Rough figures, taken from calculations and perturbed at random

Formula & Space group & System & Theory & Remark & Result \\
\hline
monoclinic HfO$_{2}$ & - & ($\mathrm{S_{O}}$ + $\mathrm{F_{O}}$) complex & approximate HSE & F_O–S_O(+7) is lower with its parts further apart; F_O–S_O(+7) may not be converged; F_O–S_O(+5) may not be converged; a level of F_O–S_O may be missing & transition level ε(7+/5+) measured from the VBM 0.5 eV \\
4H-CSi & - & ($\mathrm{v_{C}}$ + $\mathrm{v_{C}}$) complex & approximate HSE & - & transition level ε(3+/2+) measured from the VBM 0.09 eV \\
HfO$_{4}$Zr & Pc & ($\mathrm{Ta_{Hf}}$ + $\mathrm{La_{Hf}}$) complex, modeled as an ordered alloy & approximate HSE & - & transition level ε(-/2-) measured from the VBM 5.32 eV \\
m-O$_{2}$Zr & - & ($\mathrm{H_{i}}$ + $\mathrm{Ca_{Zr}}$) complex & approximate HSE & the host may rearrange around Ca_Zr–H_i(+1) & transition level ε(+/-) measured from the VBM 1.29 eV \\